Crystal	Functional	Remark	Effective work function [eV]
BaSi on amorphous Al2O3	ML-r2SCAN	a learned potential made the glass; this method failed a lab check	3.26
largely disordered Au3Ca on amorphous Al2O3 with 7 O/nm² between them	ML-r2SCAN	a learned potential made the glass; this method failed a lab check	5.16
crystalline Ti3Mo/a-ZrO2 interface	ML-r2SCAN	a learned potential made the glass; this method failed a lab check	3.60
crystalline ScTaN2 on amorphous HfSiO4	ML-r2SCAN	a learned potential made the glass; this method failed a lab check	4.13
BaLu/a-HfSiO4 interface	ML-r2SCAN	a learned potential made the glass; this method failed a lab check	3.59
La3Ta/a-ZrO2 interface	ML-r2SCAN	a learned potential made the glass; this method failed a lab check	3.58
crystalline Ta3Be on amorphous HfO2	ML-r2SCAN	a learned potential made the glass; this method failed a lab check	3.73
Mo3Y/a-ZrO2 interface	ML-r2SCAN	a learned potential made the glass; this method failed a lab check	3.61
Pt3Au/a-HfSiO4 interface, interfacial oxygen 2 nm⁻²	ML-r2SCAN	a learned potential made the glass; this method failed a lab check	5.94
Al3Sn/a-ZrO2 interface	ML-r2SCAN	a learned potential made the glass; this method failed a lab check	3.67
La3Ir/a-SiO2 interface	ML-r2SCAN	a learned potential made the glass; this method failed a lab check	3.02
Cr3Rh on amorphous HfO2	ML-r2SCAN	a learned potential made the glass; this method failed a lab check	4.08